A fitted model's guesses for materials that may not exist (not calculations)

compound	symmetry	functional	highest phonon frequency [cm-1]
InCuSrI3	#11	ML-r2SCAN+rVV10	160
FeMgOSe	#62	ML-r²SCAN	599
WCe4O10	#87	ML-r2SCAN+U	647
InZrO5P	#2	ML-r2SCAN+U	1141
Ba2Cu(ScO3)2	P-42m	ML-r²SCAN	712
C10H8MnO6	C2/c	ML-r2SCAN+rVV10	3389
Cs2Si2P4H6PtW	Fm-3m	ML-r²SCAN	2089
C4H12O14As2Zn	P-1	ML-r2SCAN+rVV10	3488
Co7TiSi3	#63	ML-r²SCAN	445
In3Au	Fm-3m	ML-r²SCAN	132
sodium octahydridotriborate	#31	ML-r2SCAN+rVV10	2722
BaSiSb2	#122	ML-r2SCAN+rVV10	349
V2YCa14B4C2	#166	ML-r²SCAN	723
MnNd4OS6	#186	ML-r²SCAN	431
V3SiC2	P63/mmc	ML-r²SCAN	749
Mg2GdH7	#92	ML-r²SCAN	1428
CrHoTeO6	#142	ML-r2SCAN+U	791
Bi9Cu2Be	#139	ML-r2SCAN+rVV10	355
PtAgLaBa2	#164	ML-r²SCAN	134
Nb3Gd2GeO12	#14	ML-r²SCAN	858
HfSc3N4	#65	ML-r²SCAN	647
Cr2GeS4	C2/m	ML-r²SCAN	379
Cu6GdKAs3O16	#2	ML-r2SCAN+U	887
Sr2GeAs2Se6	P-3	ML-r2SCAN+rVV10	276
AgFe2N3	Cmcm	ML-r²SCAN	1045
V2GdYO8	#1	ML-r²SCAN	968
nickel gallium oxide	#227	ML-r2SCAN+U	685
YN6	#221	ML-r²SCAN	2275
RhFe3In4O12	#8	ML-r²SCAN	699
FeY3O6	#206	ML-r²SCAN	625
Tl3La	#221	ML-r²SCAN	125
FeTlF3	#62	ML-r2SCAN+U	485